The numbers that follow are not calculations or measurements: all are machine-learned estimates of what the specified method would give. Some random noise has been added.

Here the pair binding energy (positive = bound) for neutral pair from neutral constituents for the Mn_{Ge}-S_{O} associate in rutile germanium oxide (#136) is given by ML-HSE06 as 1.5 eV.
For the film-substrate work of separation (including relaxation, with the impurity remaining on the surface where it is more stable) of YB6(111) covered first with boron at an areal density of 8.1 nm^-2 and then with Cu(111) (remark: not checked against measurements), ML-r2SCAN yields about 1.84 J/m².
The ML-HSE06 number for the incremental binding energy (separate cluster and interstitial minus the combined complex, all neutral) of the defect in diamond cubic Si made by adding a single hydrogen interstitial to a cluster of two Se substituted next to a vacancy is 2.5 eV.
The ML-HSE06 value of the association energy for neutral defects (isolated defects minus complex) for a Pd substitutional on Ge paired with a Hf substitutional on Si (Pd_Ge–Hf_Si) in zinc blende SiGe (ordered alloy phase) is about 1.3 eV.
The predicted Eb (neutral defects, positive = bound) for a chlorine–gold defect pair (Cl_i–Au_i) in diamond cubic Si (Fd-3m, cubic), using ML-HSE06, is 0.8 eV.
Using ML-HSE06, we find that the binding energy (positive if they attract) (between neutral defects) for the vacancy–fluorine complex (Va_Cu–F_i) in cuprite (Cu2O) is 1.0 eV.
Result for the Co(0001)/ZrSiO4(100) boundary decorated with 3.8 hydrogen atoms per square nanometre (remark: not checked against measurements), ML-r2SCAN level, work of separation (relaxed, with the impurity staying on whichever surface gives the lower energy): about 0.6 J/m².
The short answer is that the ML-r2SCAN interface segregation energy for the TiNi2Ga/Si(111) interface with an interstitial zirconium atom (remark: an idealized interface) is -1.8 eV.
The ML-r²SCAN+rVV10 prediction for the relaxed adhesion energy (work per area to split the interface, minimized over which surface keeps the impurity) of a layer of TiN(001) on a substrate of MoSi2(001) with aluminum at an areal density of 14.7 nm^-2 sandwiched between them (remark: this method has passed no lab check, and failed one on pairs that react) is about 1.4 J/m².
Modelling one sodium atom in an interstitial position added to a dopant-vacancy complex of composition Al2V in diamond-cubic Ge (Fd-3m, #227) with ML-HSE06, one finds that the neutral-interstitial binding energy is about 1.7 eV.
ML-r²SCAN+rVV10 puts the relaxed work of adhesion for Nb(110) on polar orthorhombic hafnia-type ZrO2(100) with an amount of nitrogen equivalent to 0.80 ML where the two meet (remark: this method failed a lab check: a work of adhesion's change between two substrates) at 2.4 J/m².
With the ML-r2SCAN functional, the interface segregation energy (lowest-energy interface site minus semiconductor bulk site) for a-Al2Si2O7 on Ge(001) with a substitutional beryllium atom at the interface (remark: an idealized interface; a learned potential made the glass) works out to -3.1 eV.
The complex binding energy (neutral pair from neutral constituents, energy released on pairing) that ML-HSE06 assigns to the Cl-F pair (Cl_O–F_i) in theta-Al2O3 is about 3.81 eV.
What does ML-r2SCAN give for the relaxed work of adhesion of RuAl(110) on WC-terminated W2C(110) with nitrogen at 0.17 monolayer coverage where the two meet (remark: not checked against measurements)? 3.6 J/m².
The value we adopt for the ML-HSE06 association energy (isolated defects minus complex) for neutral defects of Cr on Si's site next to Zn on Si's site in zinc-blende SiGe (F-43m, an ordered alloy) is about 0.1 eV.
The entry for Ca(001) in contact with ScB2(10-11) across an interface containing phosphorus at 8.8 atoms per nm² (remark: not checked against measurements) records the ML-r2SCAN separation energy per unit area (after relaxation, impurity kept on the side that minimizes the energy) as 0.7 J/m².
Entry for a close oxygen Frenkel pair in ceria (CeO2) (No. 225): ML-HSE06 binding energy (positive if they attract) (between neutral defects) = 5.25 eV.
The ML-r2SCAN value of the dopant segregation energy (positive if the dopant prefers the semiconductor interior to every interface site) for antimony at a site normally held by Si at the plane of contact between TiAl2 and Si(111) (remark: an idealized interface) is -0.95 eV.
